Pt(001) on LiGaO2(100) (β-NaFeO2 structure)
functional: ML-r2SCAN+rVV10 with HSE06 band edges
n-type Schottky barrier height: 2.23 eV